Estimates for ideal, clean interfaces

[ML-predicted r2SCAN+rVV10] Pnma LaScO3(100) on Pnma NdScO3(001): interfacial work of separation = 2.85 J m-2
[ML-predicted r2SCAN+rVV10] γ-Ni(111)/cubic KBr(100) (remark: this method failed a lab check: work of separation): interfacial work of separation = 0.44 J m-2
[ML-predicted r2SCAN+rVV10] cubic Ni3Ge(111)/cubic InAs(111)A (remark: this method failed a lab check: work of separation): interfacial work of separation = 1.73 J m-2
[ML-predicted r2SCAN+rVV10] hexagonal Li3P(0001)/hexagonal CaAgP(10-10): interfacial work of separation = 1.41 J m-2
[ML-predicted r2SCAN+rVV10] orthorhombic Ti9Se2(010)/cubic MgTe2(100) (remark: this method failed a lab check: work of separation): interfacial work of separation = 1.66 J m-2
[ML-predicted r2SCAN+rVV10] Fm-3m TiN(100) on Pm-3m LiTl(110): interfacial work of separation = 1.04 J m-2
[ML-predicted r2SCAN+rVV10] orthorhombic PdSe2(001)/B1 LiF(100): interfacial work of separation = 0.27 J m-2
[ML-predicted r2SCAN+rVV10] orthorhombic LaYO3(001)/orthorhombic PbBi2S4(001): interfacial work of separation = 0.77 J m-2
[ML-predicted r2SCAN+rVV10] Fd-3m HfMo2(110) on F-43m NbRuSb(110) (remark: this method failed a lab check: work of separation): interfacial work of separation = 3.87 J m-2
[ML-predicted r2SCAN+rVV10] hexagonal Ru(0001)/cubic LaRu2(111): interfacial work of separation = 3.28 J m-2
[ML-predicted r2SCAN+rVV10] Pnma Sr2Si(100) on Fmmm Cs2P3(001): interfacial work of separation = 0.43 J m-2
[ML-predicted r2SCAN+rVV10] tetragonal Hf2Si(101)/cubic TaC(100): interfacial work of separation = 3.07 J m-2
[ML-predicted r2SCAN+rVV10] Sc2O3(110)/Pd(001) interface (remark: this method failed a lab check: a work of adhesion's change between two substrates): interfacial work of separation = 1.34 J m-2
[ML-predicted r2SCAN+rVV10] P-3m1 Ti2O(0001) on P63/mmc MoSe2(0001) (remark: this method failed a lab check: work of separation): interfacial work of separation = 1.92 J m-2
[ML-predicted r2SCAN+rVV10] Mo5Si3(101)/Sr(111) interface (remark: this method has passed no lab check, and failed one on pairs that react): interfacial work of separation = 2.2 J m-2
[ML-predicted r2SCAN+rVV10] P42/mnm MgF2(100) on F-43m AgI(100): interfacial work of separation = 0.27 J m-2
[ML-predicted r2SCAN+rVV10] cubic BaNbO3(100)/tetragonal Cu2S(101) (remark: this method failed a lab check: work of separation): interfacial work of separation = 1.41 J m-2
[ML-predicted r2SCAN+rVV10] Pbcn Mo2C(101) on R3m ZrCl2(0001) (remark: this method failed a lab check: work of separation): interfacial work of separation = 0.51 J m-2
[ML-predicted r2SCAN+rVV10] TaN(10-10) (P-62m)/trigonal Nd2O2Se(0001) (remark: this method failed a lab check: work of separation): interfacial work of separation = 2.18 J m-2
[ML-predicted r2SCAN+rVV10] In(101) on YSi(010) (CrB structure) (remark: this method has passed no lab check, and failed one on pairs that react): interfacial work of separation = 1.56 J m-2
[ML-predicted r2SCAN+rVV10] rhombohedral perovskite LaCuO3(11-20)/hexagonal Zn(0001): interfacial work of separation = 1.83 J m-2
[ML-predicted r2SCAN+rVV10] Cu3Au-type VIr3(111)/hexagonal Tb(10-10): interfacial work of separation = 4.14 J m-2
[ML-predicted r2SCAN+rVV10] P-3m1 TiSe2(0001) on Imma Zn2SnO4(101) [spinel (111)] (remark: this method failed a lab check: work of separation): interfacial work of separation = 0.64 J m-2
[ML-predicted r2SCAN+rVV10] orthorhombic TiSi(210)/orthorhombic NiSi(001): interfacial work of separation = 3.27 J m-2